These calculated values have been blurred a little, so none is exact.

If you need the conduction band discontinuity ΔE_c (positive if higher in the film) for Pnma Cd2GeAs4(001) on Fm-3m ScN(100), approximate r²SCAN+rVV10 with HSE06 band edges gives 1.08 eV.
For a system consisting of migration of the C interstitial in ordered ferroelectric Hf₀.₅Zr₀.₅O₂ (charge state +4), the approximate r²SCAN (0 1 0) in-plane migration barrier (upper bound) is 1.76 eV.
What does approximate HSE give for the association energy (positive if bound) for neutral defects of a Ga–Cu defect pair (Ga(As)–Cu(Ga)) in GaAs (gallium monoarsenide) (remark: Cu_Ga–Ga_As can rearrange into a lower defect)? about 1.45 eV.
When Cu-doped Ru at 700 K is treated with approximate r²SCAN, the ΔE_seg (deepest site) is -0.75 eV.
